# Machine-learning estimates for possibly hypothetical materials

crystal & symmetry & system & theory & remark & result \\
\hline
YPt2Zn2 & I4/mmm & - & ML-r²SCAN & - & predicted band gap 0.00 eV \\
C16H20INO2 & P-1 & I on N's site & ML-DD-RSH-CAM & further charges may be stable & transition level above valence band (0/-1) 4.50 eV \\
palladium monotelluride/AlGaAs2 (001) & - & - & ML-r²SCAN & - & interface energy 0.63 J/m² \\
La3Al3Si2 & Cmcm & - & ML-r²SCAN & - & plasma frequency 2.42 eV \\
interface of Al0.0625Ga0.9375As0.875P0.125 with In0.4375Ga0.5625As0.5P0.5 (substrate: AlP(001)) & - & - & ML-HSE06 with spin–orbit coupling & this method failed a lab check & electron barrier from the first layer into the second -0.23 eV \\
interface of Al0.5625Ga0.4375As0.4375Sb0.5625 with In0.6875Al0.3125As0.0625P0.9375 (substrate: InP(110)) & - & - & ML-HSE06 with spin–orbit coupling & this method failed a lab check & electron barrier from the first layer into the second -0.42 eV \\
non-crystalline titanium-zinc-nitrogen (47 at.% Ti, 10 at.% Zn and 43 at.% N) & - & - & ML-r²SCAN & a learned potential made the glass; the modulus is about 15% above a fully relaxed glass's & Young's modulus 190 GPa \\
amorphous Mo66Ba34 oxide & - & - & ML-r²SCAN with HSE06's shift & a learned potential made the glass; this method failed a lab check & predicted Tauc gap 4.31 eV \\
Sr2YUS6 & P21/c & S vacancy, in the growth that favours it most & ML-r²SCAN+rVV10 with HSE06 band edges & further charges may be stable & formation energy with Fermi level in mid gap 1.24 eV \\
non-crystalline zirconium-arsenic-tellurium-selenium (35 at.% Zr, 28 at.% As, 28 at.% Te and 9 at.% Se) & - & - & ML-r²SCAN with HSE06's shift & a learned potential made the glass; this method failed a lab check & predicted Tauc gap 1.55 eV \\
S17H9ClLi2Te2 & P-1 & - & ML-r²SCAN+rVV10 & - & formation energy -0.28 eV per atom \\
non-crystalline Hf15.3Si14.9Al3.7O66 & - & - & ML-r²SCAN+rVV10 & a learned potential made the glass & formation energy -3.30 eV/atom \\
Ba in Al at 850 K & - & - & ML-r²SCAN & - & free energy of segregation to grain boundaries -2.20 eV \\
Ca2AuZn7 & P-4m2 & - & ML-r²SCAN & - & plasma frequency 6.29 eV \\
non-crystalline germanium-sulfur (47 at.% Ge and 53 at.% S) & - & - & ML-r²SCAN+D3 & a learned potential made the glass & formation energy -0.20 eV/atom \\
PdCoO2 on 4H-SiC(0001) & - & - & ML-r²SCAN & - & interface energy -3.76 J/m² \\
TiGaSi & P-6m2 & - & ML-r²SCAN & - & predicted band gap 0.00 eV \\
non-crystalline Ga14.3Zr9.6Si7.9Sn3.9O64.3 & - & - & ML-r²SCAN & a learned potential made the glass & static dielectric constant 12.1 \\
SmZnGaO4 & C2/m & - & ML-r²SCAN & 4f levels left out & predicted band gap 3.00 eV \\
Pnma La2TiO5(100) on I4/mmm Bi2O2Se(103), fit 2 & - & - & ML-r²SCAN+rVV10 & this method failed a lab check & work of separation 1.17 J/m² \\
GaH9C7N4O7 & P2_1 & - & ML-r²SCAN+rVV10 & - & electron effective mass 8.1 electron masses \\
(102)-oriented BaUON2 surface & P4/mmm & - & ML-r²SCAN & - & surface energy 0.95 J/m² \\
CeTh4O10 & R-3m & - & ML-HSE & - & electronic permittivity 4.57 \\
(11-20)-oriented Ba3MnH7 surface & P6_3/mmc & from the bulk band edges & ML-HSE & - & ionization energy 3.05 eV \\